Cs2Ba2MgSb3Au5 (space group P4mm) was studied in ML-r2SCAN+rVV10, where its minimum Drude plasma frequency over polarization directions equals 0.93 eV.